# Machine-learning estimates for possibly hypothetical materials (not calculations)

| compound | space group | case | theory | result |
|---|---|---|---|---|
| PbRh(SO4)2 | P-1 | - | ML-r2SCAN shifted to the HSE06 gap | refractive index at a wavelength of 589 nm 1.92 |
| LiAc2Re4AgO12 | P4/mbm | - | ML-r2SCAN+U | energy by which FM order is favored over the best competing order -275 meV per magnetic atom |
| Sr2CuIn | R3m | - | ML-r2SCAN+rVV10 | σ_abs/V for a small spherical nanoparticle in water at λ = 400–700 nm 53.2 μm²/μm³ |
| La3BiO3 | C2/m | at T = 300 K | ML-r²SCAN | phonon thermal conductivity (κph) 2.30 W m-1 K-1 |